Estimates, from a fitted model

For each compound: ML-estimated band gap E_g [electron volts]; ML-estimated bulk modulus B [gigapascals]; ML-estimated linear coefficient of thermal expansion [10⁻⁶ K⁻¹]
KNa4TiAs3 (No. 62): 1.14 24.7 25.9
Ba(CaN)2: 2.06 61 13.1
Li2NiO8Sn3 (No. 227): 3.34 142 11.4
K2Dy2As2Se9 (No. 62): 1.64 24.8 21.0
HoTbO3: 5.38 155 8.7
Sm4Bi2O9: 2.91 89 10.5
Sb0.54Co0.46O2 (P42/mnm): 1.99 200 6.0
Ag2In2S6Si: 2.41 39.9 9.0
Na5Al5Cd2O12: 4.78 85 9.8
Ba2AlSbS5: 2.66 37.5 13.9
Fe0.17SnS1.94O0.06 (No. 164): 1.26 37.4 12.0
CsTaMoO6 (No. 227): 3.20 89 8.5
Li3InP2: 1.84 45.8 16.8
RuMg2O4: 1.14 145 7.8
CsLa2Ag3O5: 3.07 67 8.6
Ag0.4Li0.6GdSe2: 1.81 53 14.4
Ag2Ga2Te3Se: 1.33 43.7 8.1
Nd0.99Eu0.01FS: 2.73 103 12.9
Pr3TeBr3O6: 3.39 78 15.1
La1.71Ca1.29Te4: 1.65 38.3 13.0
Ge4SSe3: 1.27 37.3 14.2
La4Si3Sr6O6 (No. 148): 0.61 69 12.0
RbErTeO: 2.73 47.0 18.0
Ba3Sc2P4S16: 2.90 31.3 13.5